Estimated by a model fitted to DFT

Calculations on a K–Hf defect pair (Kᵢ–Hf_Ga) in GaN with estimated HSE06 yield a pairing energy (energy released on pairing) for (Hf_Ga-Kᵢ)²⁺ formed from Hf_Ga⁺ + Kᵢ⁺ of -0.35 eV. With ML-HSE06, we obtain for a Cr–S defect pair (Crᵢ–S_C) in 4H-SiC (P6₃mc) a pairing energy (energy released on pairing) for Fermi energy at the conduction band edge of 1.01 eV.